Machine-learning estimates for possibly hypothetical materials (not simulated directly).

With ML-HSE06+SOC, we obtain for the InAs/In0.125Al0.875As0.375Sb0.625 interface, strained to AlSb (001) an estimated E_g(InAs) of 0.20 eV. With ML-r²SCAN, we obtain for Dy2NiGe6 (space group Cmce, No. 64) a formation energy E_f calculated with spin–orbit coupling (SOC) of -0.6 eV atom⁻¹.